Formula; Space group; Functional; Predicted electronic band gap [eV]
Cu3AuPt4La2; P-4m2; ML-r2SCAN meta-GGA; 0.00